Estimates, from a fitted model

Columns: ML-estimated band gap [electron volts]; ML-estimated Young's modulus [GPa]; ML-estimated thermal conductivity κ [W/mK]; ML-estimated highest optical phonon frequency [cm^-1]
Ge₀.₃₇TePb₀.₆₃ | 0.45 45.2 0.80 110
Li0.45Na0.05GePb1.75S4 | 2.1 41.8 0.66 460
Cs₀.₂₅K₂.₇₅NaSn₃Se₈ | 2.1 23.6 0.61 270
HgP1.9Ge0.1 | 1.1 68 1.64 470
gallium vanadium niobium selenide GaV₃.₂Nb₀.₈Se₈ | 0.18 95 1.76 340
samarium indium sulfide SmIn₃S₆ | 1.1 74 1.04 340
aluminum gallium phosphide Al₀.₉₈Ga₀.₀₂P | 2.5 122 39.7 450
Al0.9Ga0.1P0.78Sb0.22 | 1.8 105 11.8 450
Ca0.13Mn1.87GeO4 | 3.7 130 3.25 770
AgAsCdO₃ | 2.7 57 1.07 710
Cr₂PSe₄ | 0.9 61 2.85 420
Ba₃B₁.₂Bi₂.₈O₉ | 2.9 70 0.97 1100
ZnIn2Se3.26Te0.74 | 1.7 49.0 1.90 220
strontium lead sulfide Sr₂PbS₄ | 1.8 52 0.96 340
zinc yttrium thallium sulfide ZnYTlS₄ | 2.2 57 1.19 370
tin chloride Sn₄Cl₇ | 3.7 25.7 0.79 240
holmium aluminum sulfide Ho₃AlS₆ | 3.0 88 1.64 430
NbAg₀.₉₅Ca₀.₀₅Se₂O₇ | 3.1 84 1.51 940
vanadium magnesium selenide V₂MgSe₆ | 0.39 45.9 2.04 340
Na0.68In5Cu0.32S8 | 1.9 55 1.72 360
Bi1.95Cu0.32Sb0.05Se3 | 0.67 43.9 0.65 190
Zn₀.₉₆Ba₀.₀₄GeSb₂ | 0.52 69 4.93 240
B₆Cd₃Cu₂S₁₄ | 2.7 90 2.35 740
K₁.₉₄Tl₀.₀₆BaP₂S₆ | 3.7 26.2 0.88 590